AlB₄As₅ (C2, monoclinic) was studied in ML-HSE06 with spin-orbit coupling, where its predicted band gap equals 1.46 eV. Within ML-r²SCAN, NbRh3 on 4H-SiC(000-1) is found to have an interface energy of 0.79 J/m². Within ML-r²SCAN+rVV10, C₁₁H₁₆NO₅P (P2₁, monoclinic) is found to have a hole mass of 10.0 m_e. Within ML-r²SCAN+rVV10, P-62m NaO(0001) on P63mc AlN(11-20) (remark: this method failed a lab check) is found to have a work of separation of 1.44 J/m².